Machine-learning estimates for possibly hypothetical materials (not simulated directly)

ML-r2SCAN+rVV10 run on TiHg2 (P6/mmm) finished: E_form = 0.01 eV/atom